Machine-learning estimates, not calculations

ML-estimated r2SCAN+rVV10 run on L12 VIr3(111) on top of rhombohedral Y2C(0001) finished: work of separation = 3.86 J/m²
ML-estimated r2SCAN+rVV10 run on orthorhombic SrHfO3(010) on top of tetragonal PbClF(001) finished: work of separation = 0.75 J/m²
ML-estimated r2SCAN+rVV10 run on fcc Ac(111) on top of orthorhombic Pd3Te2(110) finished: work of separation = 2.73 J/m²
ML-estimated r2SCAN+rVV10 run on P63/mmc NbSe2(0001) on P4bm Ba2TiSi2O8(110) (remark: this method failed a lab check: work of separation) finished: work of separation = 0.6 J/m²
ML-estimated r2SCAN+rVV10 run on monoclinic Cu2SiS3(010) on top of rhombohedral Sr2NBr(10-11) finished: work of separation = 0.61 J/m²
ML-estimated r2SCAN+rVV10 run on cubic BAs(100) on top of cubic NaBr(100) finished: work of separation = 0.2 J/m²
ML-estimated r2SCAN+rVV10 run on trigonal AgScSe2(10-10) on top of triclinic HfZrO4(101) [baddeleyite (-101)] finished: work of separation = 1.43 J/m²
ML-estimated r2SCAN+rVV10 run on cubic GaAs(110) on top of monoclinic Cu2SnS3(010) finished: work of separation = 1.5 J/m²
ML-estimated r2SCAN+rVV10 run on cubic RbCl(100) on top of tetragonal RuIn3(001) finished: work of separation = 0.27 J/m²
ML-estimated r2SCAN+rVV10 run on Al(111) coating on rock salt-type NbN(110) (remark: this method has passed no lab check, and failed one on pairs that react) finished: work of separation = 3.2 J/m²
ML-estimated r2SCAN+rVV10 run on rhombohedral As(0001) on top of FeB-type ZrGe(110) finished: work of separation = 1.03 J/m²
ML-estimated r2SCAN+rVV10 run on α-Ti3SiC2(0001) on top of orthorhombic Ag3Sn(100) finished: work of separation = 3.59 J/m²
ML-estimated r2SCAN+rVV10 run on cubic TiN(100) on top of cubic VH2(111) finished: work of separation = 1.59 J/m²
ML-estimated r2SCAN+rVV10 run on orthorhombic ScSi(001) on top of hexagonal Mg(0001) finished: work of separation = 1.29 J/m²
ML-estimated r2SCAN+rVV10 run on stannite Ag2ZnSnS4(110) on top of orthorhombic AgCu2PS4(010) finished: work of separation = 0.54 J/m²
ML-estimated r2SCAN+rVV10 run on Cmcm ZrGe2(010) on Fd-3m LuRh2(111) finished: work of separation = 3.76 J/m²
ML-estimated r2SCAN+rVV10 run on P-3m1 PtTe2(0001) on I4/mmm Ca4Bi2O(001) (remark: this method failed a lab check: work of separation) finished: work of separation = 0.54 J/m²
ML-estimated r2SCAN+rVV10 run on orthorhombic RuB2(100) on top of rhombohedral RbYS2(10-14) (remark: this method failed a lab check: work of separation) finished: work of separation = 1.31 J/m²
ML-estimated r2SCAN+rVV10 run on cubic CsPbF3(100) on top of tetragonal PtS(101) finished: work of separation = 0.93 J/m²
ML-estimated r2SCAN+rVV10 run on perovskite GdGaO3(001) on top of rhombohedral KLaO2(10-14) finished: work of separation = 1.11 J/m²
ML-estimated r2SCAN+rVV10 run on hexagonal Tb(10-11) on top of rock-salt MgO(100) (remark: this method failed a lab check: work of separation) finished: work of separation = 0.83 J/m²
ML-estimated r2SCAN+rVV10 run on Pd(001) coating on orthorhombic perovskite-type LaGaO3(010) (remark: this method failed a lab check: a work of adhesion's change between two substrates) finished: work of separation = 2.04 J/m²
ML-estimated r2SCAN+rVV10 run on Pm-3n Nb3Te(111) on Pm-3m PrHg(100) finished: work of separation = 2.75 J/m²
ML-estimated r2SCAN+rVV10 run on cubic AgBr(110) on top of cubic SrTiO3(100) finished: work of separation = 0.73 J/m²
ML-estimated r2SCAN+rVV10 run on NiAl(110) coating on A-type sesquioxide-type La2O3(0001) (remark: this method failed a lab check: a work of adhesion's change between two substrates) finished: work of separation = 1.07 J/m²
ML-estimated r2SCAN+rVV10 run on Ag(001) coating on rhombohedral oxyfluoride-type YOF(0001) (remark: this method failed a lab check: a work of adhesion's change between two substrates) finished: work of separation = 0.46 J/m²
ML-estimated r2SCAN+rVV10 run on NiAl(110) coating on Zr-terminated orthorhombic perovskite-type SrZrO3(101) (remark: this method failed a lab check: a work of adhesion's change between two substrates) finished: work of separation = 1.39 J/m²
ML-estimated r2SCAN+rVV10 run on α-Ga(001) on top of orthorhombic GeSe(001) (remark: this method failed a lab check: work of separation) finished: work of separation = 0.57 J/m²
ML-estimated r2SCAN+rVV10 run on hexagonal BeO(10-10) on top of rhombohedral RbTmS2(10-14) finished: work of separation = 0.87 J/m²
ML-estimated r2SCAN+rVV10 run on Pmc21 AlGaN2(010) [wurtzite (10-10)] on Pnma Ca2GeO4(010) finished: work of separation = 1.43 J/m²
ML-estimated r2SCAN+rVV10 run on rhombohedral RbSmS2(0001) on top of rhombohedral NiBr2(0001) finished: work of separation = 0.2 J/m²
ML-estimated r2SCAN+rVV10 run on orthorhombic ZrSi(010) on top of cubic RuAl(100) finished: work of separation = 5.25 J/m²